Machine-learning estimates, not calculations

| Crystal | Symmetry | System | Theory | Remark | Result |
|---|---|---|---|---|---|
| polar orthorhombic HfO2 | - | P on Hf's site next to Ta on Hf's site | surrogate HSE06 | shallow levels aren't counted | -6/-8 level relative to the VBM 5.82 eV |
| 4H-SiC | P63mc | Si atom at an interstitial site beside Cl in place of one C atom | surrogate HSE06 | shallow levels aren't counted | 0/-1 level relative to the VBM 3.01 eV |
| Si | - | nickel interstitial defect complexed with a vanadium interstitial defect | ML-predicted HSE06 | shallow levels aren't counted | E(0/+1) - E_VBM 0.89 eV |
| cubic diamond (C) | - | nearest-neighbor pair of a Ni atom at an interstitial site and B on the C site | ML-HSE06 | shallow levels aren't counted | 0/-1 charge-state transition energy above the VBM 3.59 eV |
| m-ZrO2 | - | Hf occupying one Zr site next to W substituting for Zr | ML-predicted HSE06 | shallow levels aren't counted | position of the +1/0 level above the VBM 3.51 eV |
| α-quartz SiO2 | - | single Re atom replacing Si as a nearest neighbour of the Zr_Si substitutional defect | surrogate HSE06 | shallow levels aren't counted | +1/0 thermodynamic level (from VBM) 4.22 eV |